compound & space group & method & VBM depth below vacuum [eV] \\
\hline
Cs5CCl4(1 0 1) surface & P-1 & ML-r2SCAN & 3.50 \\